None of the values below was calculated or measured; each is a machine-learned estimate of what the named method would yield. Some random noise has been added.

Going by ML-predicted r2SCAN, the segregation energy per atom (most stable interface position minus a position inside the semiconductor) for Mn at an interstitial site at the junction of Hf2Cu and SiGe(110) (remark: an idealized interface) should be -2.5 eV.
Modelling the N_i defect at the Si(111) face beneath a layer of Pd (fcc) (remark: an idealized interface) with ML-predicted r2SCAN, one finds that the interfacial dopant segregation energy is -0.9 eV.
Result for a single Au interstitial placed at the ScNi-on-Si(001) interface (remark: an idealized interface), ML-predicted r2SCAN level, segregation energy (energy change on moving the dopant from inside the semiconductor to its most stable interface site): -3.28 eV.
The ML-predicted r2SCAN interfacial dopant segregation energy for an extra Au atom between lattice sites in the interfacial region of Nb (bcc)/Si(110) (remark: an idealized interface) is -2.8 eV.
If ML-predicted r2SCAN is used for amorphous Tb2O3 on Si(001) with substitutional Se on the Si site at the interface (remark: an idealized interface; a learned potential made the glass), the resulting interface segregation energy (referenced to the dopant inside the semiconductor, negative if the best interface site attracts it) is about -2.1 eV.
Applied to a substitutional N atom at the boundary between Si(001) and a film of VIr (relaxed from COD 2310206) (remark: an idealized interface), ML-predicted r2SCAN gives the segregation energy (final minus initial energy as the dopant leaves the semiconductor interior for the best interface site) as -3.4 eV.
We report the ML-predicted r2SCAN minimum segregation energy (interface minus semiconductor interior, at the most favourable site) for Sb on the Si sublattice at the boundary between Si(111) and a film of Ti3Pt5 (remark: an idealized interface) as -0.7 eV.
Our ML-predicted r2SCAN estimate of the segregation energy (dopant energy at the best interface site minus that inside the semiconductor) for one N atom in an interstitial position at the interface that Si(111) forms with ScNiSi (remark: an idealized interface) is -2.3 eV.
Property: segregation energy (final minus initial energy as the dopant leaves the semiconductor interior for the best interface site); system: an interface between Nb and Si(110) containing Bi on the Si sublattice (remark: an idealized interface); ML-predicted r2SCAN value: about -0.6 eV.
If you need the segregation energy for Ga at a site normally held by Si in the interfacial region of CaGe/Si(001) (remark: an idealized interface), ML-predicted r2SCAN gives -0.52 eV.
